Values estimated by a neural network:

crystal  symmetry  system  theory  ionization potential [eV]
Al2MgO4(01-12)  R-3m  from the bulk band edges  ML-hybrid DFT (HSE06)  7.1